ML estimates:

With ML-r2SCAN meta-GGA, we obtain for Zr2ScTi5Nb2N9 (Pc) a luminous transmittance of a 10 nm thick film of 51.9 %.
With ML-r2SCAN meta-GGA, we obtain for orthorhombic Ag4Bi3Cd (No. 63) a luminous transmittance of a 10 nm thick film of 20.8 %.
Calculations on monoclinic Cu2ScTe3 (No. 11) with ML-r2SCAN meta-GGA yield a luminous transmittance of a 10 nm thick film of 47.7 %.
With ML-r2SCAN meta-GGA, we obtain for triclinic GePdTa (No. 2) a luminous transmittance of a 10 nm thick film of 21.9 %.
Calculations on tetragonal Al9Ho4In12La2Ta3 (No. 115) with ML-r2SCAN meta-GGA yield a luminous transmittance of a 10 nm thick film of 18.3 %.
Calculations on monoclinic Ag5Ca2Ga3La2Mg6 (No. 11) with ML-r2SCAN meta-GGA yield a luminous transmittance of a 10 nm thick film of 27.3 %.
Calculations on tetragonal Fe2HfZn (No. 123) with ML-r2SCAN meta-GGA yield a luminous transmittance of a 10 nm thick film of 22.2 %.
With ML-r2SCAN meta-GGA, we obtain for Pd3GaS (P21/m) a luminous transmittance of a 10 nm thick film of 28.7 %.